Surrogate-model predictions

Q: What does ML-r²SCAN+rVV10 give for Im-3m W(111) on P63/mmc WB2(0001)?
A: The work of separation W_sep is 5.13 J m⁻².

Q: What does ML-r²SCAN+rVV10 give for a Zr (0001)/bismite-structured Bi2O3 (−101) stack (remark: this method failed a lab check: a work of adhesion's change between two substrates)?
A: The work of separation W_sep is 4.05 J m⁻².

Task: estimate the ML-r²SCAN+rVV10 result for Pm-3m Cu3Au(100) on C2/m Hf2Te(001).
Answer: work of separation W_sep 1.85 J m⁻²

Task: estimate the ML-r²SCAN+rVV10 result for hexagonal TaS2 (0001) grown on tetragonal ZrSiSe (001).
Answer: work of separation W_sep 0.3 J m⁻²

Q: What does ML-r²SCAN+rVV10 give for cubic PtAs2 (100) grown on tetragonal NdSF (001)?
A: The work of separation W_sep is 0.74 J m⁻².

Q: What does ML-r²SCAN+rVV10 give for tetragonal TaO2 (110) grown on hexagonal Sr (10-10)?
A: The work of separation W_sep is 1.88 J m⁻².

Task: estimate the ML-r²SCAN+rVV10 result for orthorhombic BaPd (111) grown on orthorhombic NiGe (101).
Answer: work of separation W_sep 2.13 J m⁻²

Task: estimate the ML-r²SCAN+rVV10 result for hexagonal NbGe2 (0001) grown on hexagonal CdSe (0001)B (remark: this method failed a lab check: work of separation).
Answer: work of separation W_sep 1.17 J m⁻²

Q: What does ML-r²SCAN+rVV10 give for tetragonal YSi2 (101) grown on rhombohedral Ti5Al2C3 (0001)?
A: The work of separation W_sep is 3.56 J m⁻².

Q: What does ML-r²SCAN+rVV10 give for orthorhombic FeAl3Si2 (001) grown on tetragonal Ta2Ni (110)?
A: The work of separation W_sep is 4.67 J m⁻².

Task: estimate the ML-r²SCAN+rVV10 result for cubic TiRu (110) grown on TaN (11-20) (P-62m).
Answer: work of separation W_sep 3.92 J m⁻²

Task: estimate the ML-r²SCAN+rVV10 result for cubic MgAu (100) grown on cubic Cu (111).
Answer: work of separation W_sep 2.71 J m⁻²

Q: What does ML-r²SCAN+rVV10 give for tetragonal CuAlS2 (110) grown on monoclinic Lu2WO6 (001)?
A: The work of separation W_sep is 1.59 J m⁻².

Task: estimate the ML-r²SCAN+rVV10 result for Fm-3m ScS(100) on P21/m HfS3(001) (remark: this method failed a lab check: work of separation).
Answer: work of separation W_sep 1.33 J m⁻²

Task: estimate the ML-r²SCAN+rVV10 result for Fm-3m Co2FeAl(111) on P-3m1 SrZn2P2(0001) (remark: this method failed a lab check: work of separation).
Answer: work of separation W_sep 3.04 J m⁻²

Task: estimate the ML-r²SCAN+rVV10 result for an Au (111)/Si-terminated A15-structured V3Si (111) stack (remark: this method has passed no lab check, and failed one on pairs that react).
Answer: work of separation W_sep 2.89 J m⁻²